Surrogate-model predictions (not calculations)

ML-hybrid DFT (HSE06) predicts that AgRuF₄ (space group #14) has a formation enthalpy of -1.6 eV/atom. ML-r2SCAN+rVV10 with HSE06 band edges gives the point defect P_Ga in AlGa₂P₃ (space group #9) (in the growth limit that most favours this defect) (remark: further charges may be stable) a formation energy with the Fermi level at midgap of 1.8 eV. ML-HSE06 + SOC predicts that Al0.1875Ga0.8125As/AlAs0.75P0.25 on In0.05Ga0.95As(001) (remark: this method failed a lab check) has a valence band offset ΔEv (positive if lower in AlAs₀.₇₅P₀.₂₅) of 0.6 eV. ML-DFT (r2SCAN) gives CdS(0001) contacted by MoNi₃ an interfacial energy σ of 0.9 J/m².